# ML estimates for known or invented materials

At the ML-r2SCAN+rVV10 level, sodium terbium titanium sulfide (Na₂Tb₂TiS₆) [#41] (for T = 300 K) shows a lattice thermal conductivity without isotope scattering of 1.48 W/(m K).
According to ML-r2SCAN, N₇Si [#139] has a ρ(300 K) of 48 μΩ-cm.